ML-r2SCAN+rVV10 with HSE06 band edges predicts that TiB2 (10-11) on top of SrO2 (001) (remark: this method failed a lab check) has a Schottky barrier height for holes of 1.57 eV.
ML-r2SCAN+rVV10 with HSE06 band edges predicts that ZrW2 (111) on top of BeO (0001)A (remark: this method failed a lab check) has a Schottky barrier height for holes of 4.90 eV.
ML-r2SCAN+rVV10 with HSE06 band edges predicts that Ta3B2 (100) on top of InGaP2 (100) [zincblende (110)] (remark: this method failed a lab check) has a Schottky barrier height for holes of 0.92 eV.
ML-r2SCAN+rVV10 with HSE06 band edges gives WN (10-10) on top of CdCl2 (0001), lattice match 2 (remark: this method failed a lab check) a Schottky barrier height for holes of 3.72 eV.
ML-r2SCAN+rVV10 with HSE06 band edges predicts that P63/mmc Ru(10-11) on Pbcm TlF(100) (remark: this method failed a lab check) has a Schottky barrier height for holes of 2.66 eV.
ML-r2SCAN+rVV10 with HSE06 band edges predicts that Au (111) on top of Mg2Ge (110) (remark: this method failed a lab check) has a Schottky barrier height for holes of 0.21 eV.
ML-r2SCAN+rVV10 with HSE06 band edges predicts that Sc5Ge3 (0001) on top of hexagonal Si3N4 (11-20), lattice match 3 (remark: this method failed a lab check) has a Schottky barrier height for holes of 2.71 eV.
ML-r2SCAN+rVV10 with HSE06 band edges predicts that VRh3 (111) on top of Sr3Sn2O7 (001), lattice match 2 (remark: this method failed a lab check) has a Schottky barrier height for holes of 3.69 eV.
ML-r2SCAN+rVV10 with HSE06 band edges predicts that P4/mmm TaRu(101) on Cmcm BaZnOS(010) (remark: this method failed a lab check) has a Schottky barrier height for holes of 2.83 eV.
ML-r2SCAN+rVV10 with HSE06 band edges gives P4/mmm TiAl(001) on P-3m1 CaMg2N2(10-11) (remark: this method failed a lab check) a Schottky barrier height for holes of 2.05 eV.
ML-r2SCAN+rVV10 with HSE06 band edges predicts that PtTe (0001) on top of hexagonal WTe2 (0001) (remark: this method failed a lab check) has a Schottky barrier height for holes of 0.42 eV.
ML-r2SCAN+rVV10 with HSE06 band edges predicts that Sn (101) on top of Bi2TeO6 (110) (remark: this method failed a lab check) has a Schottky barrier height for holes of 2.76 eV.
ML-r2SCAN+rVV10 with HSE06 band edges predicts that TiSi2 (010) [Cmcm] on top of perovskite CaSnO3 (001) (remark: this method failed a lab check) has a Schottky barrier height for holes of 3.91 eV.
ML-r2SCAN+rVV10 with HSE06 band edges gives Cmcm Y3Ge4(001) on I4/mmm Ba2ZnN2(001) (remark: this method failed a lab check) a Schottky barrier height for holes of 1.04 eV.
ML-r2SCAN+rVV10 with HSE06 band edges predicts that Hf3AlN (021) on top of Si (100) (remark: this method failed a lab check) has a Schottky barrier height for holes of 0.71 eV.
ML-r2SCAN+rVV10 with HSE06 band edges predicts that FeCo (110) on top of WO3 (001) (remark: this method failed a lab check) has a Schottky barrier height for holes of 2.33 eV.